Estimates for ideal, clean interfaces

Crystal, Theory, Remark, Work of separation [J/m²]
R-3m Ti5Al2C3(0001) on R-3m PtTe(0001), ML-estimated r2SCAN+rVV10, -, 2.74
Pnma Ni2Si(100) on Fd-3m Bi2Ru2O7(100), ML-estimated r2SCAN+rVV10, -, 2.24
FeCo(110)/GaAs(110) stack, ML-estimated r2SCAN+rVV10, this method failed a lab check: work of separation, 2.38
Pbam PbZrO3(001) on I-4 ZnGa2Te4(100), ML-estimated r2SCAN+rVV10, -, 0.4
V2GaC(0001)/AgGaS2(101) stack, ML-estimated r2SCAN+rVV10, this method failed a lab check: work of separation, 3
Os(0001) on top of SnO2(110) (rutile structure), ML-estimated r2SCAN+rVV10, this method failed a lab check: a work of adhesion's change between two substrates, 2.03
Ta2C(0001)/YNi2(100) stack, ML-estimated r2SCAN+rVV10, -, 4.12
Na(110)/Ho(10-10) stack, ML-estimated r2SCAN+rVV10, -, 0.99
Sn(101)/TaRuSb(110) stack, ML-estimated r2SCAN+rVV10, this method failed a lab check: work of separation, 2.17
Ti2GaC(0001)/Ti5Se4(110) stack, ML-estimated r2SCAN+rVV10, -, 2.59
TmTl(110)/Nb(110) stack, ML-estimated r2SCAN+rVV10, -, 2.81
Ag2GeO3(010)/PbO(100) stack, ML-estimated r2SCAN+rVV10, -, 0.62
P63/mmc ZrNi3(10-10) on Fd-3m YNi2(111), ML-estimated r2SCAN+rVV10, -, 3.86
PtCoO2(11-20)/RbHoSe2(10-14) stack, ML-estimated r2SCAN+rVV10, this method failed a lab check: work of separation, 1.19
fcc Co(100)/Co3O4(100) stack, ML-estimated r2SCAN+rVV10, this method failed a lab check: work of separation, 3.27
Ca(001) on top of Ca-terminated CaZrO3(010) (orthorhombic perovskite structure), ML-estimated r2SCAN+rVV10, this method failed a lab check: a work of adhesion's change between two substrates, 0.86
Pt3Sn(111) on top of Al-terminated LiAlO2(101) (γ-LiAlO2 structure), ML-estimated r2SCAN+rVV10, this method failed a lab check: a work of adhesion's change between two substrates, 1.26
Li3Sb(111)/cubic GaN(110) stack, ML-estimated r2SCAN+rVV10, -, 1.25
Ccce AuSn4(001) on R-3c Ni3C(01-12), ML-estimated r2SCAN+rVV10, -, 3.15
NbRh3(100)/BaTe3(001) stack, ML-estimated r2SCAN+rVV10, this method failed a lab check: work of separation, 2.79
Cu6Sn5(100)/Sr4P2O(001) stack, ML-estimated r2SCAN+rVV10, this method failed a lab check: work of separation, 1.21
Fe3O4(100)/ThS2(100) stack, ML-estimated r2SCAN+rVV10, this method failed a lab check: work of separation, 1.14
CdTe(110)/NaLuS2(10-14) stack, ML-estimated r2SCAN+rVV10, -, 0.34
Sn(100) on top of TiO2-terminated BaTiO3(001) (cubic perovskite structure), ML-estimated r2SCAN+rVV10, this method failed a lab check: a work of adhesion's change between two substrates, 0.75
Im-3m K(110) on Pnma PdGe(101), ML-estimated r2SCAN+rVV10, -, 1.21
LaZn(100)/SrHBr(001) stack, ML-estimated r2SCAN+rVV10, this method failed a lab check: work of separation, 0.4
CaSb2O6(10-12)/Ca4Sb2O(001) stack, ML-estimated r2SCAN+rVV10, -, 1.37
RuO2(110)/LaCuO2(01-12) stack, ML-estimated r2SCAN+rVV10, this method failed a lab check: work of separation, 1.86
Li3Sb(111)/RbLuSe2(10-14) stack, ML-estimated r2SCAN+rVV10, -, 0.6
Zr(0001)/ZnSb(001) stack, ML-estimated r2SCAN+rVV10, this method failed a lab check: work of separation, 2.37
Ni3Sn4(100)/Ge(100) stack, ML-estimated r2SCAN+rVV10, this method failed a lab check: work of separation, 2.45
Pbcn Mo2C(101) on Pnnm InS(101), ML-estimated r2SCAN+rVV10, this method failed a lab check: work of separation, 2.45